Surrogate-model predictions

Compound	Theory	Remark	Work of separation [J/m²]
Au(001)–Sr-terminated SrHfO3(010) interface	ML-r2SCAN+rVV10	this method failed a lab check: a work of adhesion's change between two substrates	0.91
P21/c MoO2(100)/Fddd Ag2SO4(001)	ML-r2SCAN+rVV10	this method failed a lab check: work of separation	1.85
Pnma PtSi(101) on Im-3m Mo(110)	ML-r2SCAN+rVV10	-	4.01
Cu(001)–PtSi(011) interface	ML-r2SCAN+rVV10	this method has passed no lab check, and failed one on pairs that react	2.88